Surrogate-model predictions (not simulated directly).

Calculations on TaNbW6 (space group P4/mmm) with ML-r²SCAN yield an Im ε$_{inter}$ at ħω = 0.75 eV of 30. Calculations on NbPdB (space group Cmcm) with ML-r²SCAN yield an Im ε$_{inter}$ at ħω = 0.75 eV of 33. Calculations on tetragonal Ta$_{5}$W$_{4}$Zn (space group #123) with ML-r²SCAN yield an Im ε$_{inter}$ at ħω = 0.75 eV of 53. Calculations on orthorhombic InNb$_{2}$C$_{4}$ (space group #38) with ML-r²SCAN yield an Im ε$_{inter}$ at ħω = 0.75 eV of 17. With ML-r²SCAN, we obtain for Nb6MgZn (space group R-3) an Im ε$_{inter}$ at ħω = 0.75 eV of 72. Calculations on tetragonal Zn$_{2}$PtAu (space group #123) with ML-r²SCAN yield an Im ε$_{inter}$ at ħω = 0.75 eV of 35. With ML-r²SCAN, we obtain for In5Cu2Si4 (space group Pbam) an Im ε$_{inter}$ at ħω = 0.75 eV of 65. Calculations on Mg2BiAl9 (space group P4/mmm) with ML-r²SCAN yield an Im ε$_{inter}$ at ħω = 0.75 eV of 118. Calculations on InAs3Se4 (space group P4/mmm) with ML-r2SCAN+rVV10 yield an Im ε$_{inter}$ at ħω = 0.75 eV of 36. Calculations on Pd7AuTe2 (space group I4/mmm) with ML-r²SCAN yield an Im ε$_{inter}$ at ħω = 0.75 eV of 45. With ML-r²SCAN, we obtain for orthorhombic ErHf$_{10}$TaZn$_{8}$ (space group #25) an Im ε$_{inter}$ at ħω = 0.75 eV of 46. With ML-r²SCAN, we obtain for Ir2In (space group C2/m) an Im ε$_{inter}$ at ħω = 0.75 eV of 48. With ML-r²SCAN, we obtain for SrTa2Os2 (space group I4/mmm) an Im ε$_{inter}$ at ħω = 0.75 eV of 28. With ML-r²SCAN, we obtain for tetragonal ordered IrGa$_{0.25}$Al$_{0.75}$ (space group #123) an Im ε$_{inter}$ at ħω = 0.75 eV of 24. Calculations on monoclinic BaIn$_{2}$Ga$_{5}$ (space group #12) with ML-r²SCAN yield an Im ε$_{inter}$ at ħω = 0.75 eV of 55. With ML-r²SCAN, we obtain for rhombohedral Zn$_{4}$Cu$_{6}$GeW (space group #166) an Im ε$_{inter}$ at ħω = 0.75 eV of 52. Calculations on hexagonal Ca$_{3}$Zr$_{3}$Si$_{7}$Pd$_{4}$Ru$_{2}$ (space group #189) with ML-r²SCAN yield an Im ε$_{inter}$ at ħω = 0.75 eV of 33. Calculations on orthorhombic Cu$_{7}$Zn$_{2}$Al (space group #38) with ML-r²SCAN yield an Im ε$_{inter}$ at ħω = 0.75 eV of 37. Calculations on rhombohedral BaLaIn$_{2}$Pt$_{4}$ (space group #166) with ML-r²SCAN yield an Im ε$_{inter}$ at ħω = 0.75 eV of 37. With ML-r²SCAN, we obtain for tetragonal CaPtCuGa$_{2}$ (space group #129) an Im ε$_{inter}$ at ħω = 0.75 eV of 59. With ML-r2SCAN+rVV10, we obtain for monoclinic Sr$_{4}$RhFeTe$_{2}$ (space group #10) an Im ε$_{inter}$ at ħω = 0.75 eV of 6. With ML-r²SCAN, we obtain for ScRuAuTi (space group F-43m) an Im ε$_{inter}$ at ħω = 0.75 eV of 45. Calculations on La6Ga8Sb3Au (space group C2/m) with ML-r²SCAN yield an Im ε$_{inter}$ at ħω = 0.75 eV of 28. Calculations on orthorhombic FeRh$_{2}$H (space group #71) with ML-r²SCAN yield an Im ε$_{inter}$ at ħω = 0.75 eV of 43. With ML-r²SCAN, we obtain for rhombohedral Au$_{3}$Ir$_{3}$Se$_{8}$ (space group #166) an Im ε$_{inter}$ at ħω = 0.75 eV of 14. With ML-r2SCAN+rVV10, we obtain for trigonal Bi$_{3}$NiSe$_{2}$ (space group #164) an Im ε$_{inter}$ at ħω = 0.75 eV of 39. With ML-r²SCAN, we obtain for orthorhombic HfCoGe (space group #62) an Im ε$_{inter}$ at ħω = 0.75 eV of 23. Calculations on IrRhZnSn (space group F-43m) with ML-r²SCAN yield an Im ε$_{inter}$ at ħω = 0.75 eV of 26. Calculations on rhombohedral SrRh$_{4}$Ga$_{2}$Al (space group #166) with ML-r²SCAN yield an Im ε$_{inter}$ at ħω = 0.75 eV of 30. Calculations on tetragonal LaCu$_{2}$Au$_{4}$ (space group #139) with ML-r²SCAN yield an Im ε$_{inter}$ at ħω = 0.75 eV of 48. Calculations on Pt2IrO6 (space group P42/mnm) with ML-r²SCAN yield an Im ε$_{inter}$ at ħω = 0.75 eV of 13. Calculations on tetragonal Hf$_{2}$Mg$_{5}$Zr$_{3}$Co$_{8}$Bi$_{2}$ (space group #123) with ML-r²SCAN yield an Im ε$_{inter}$ at ħω = 0.75 eV of 29.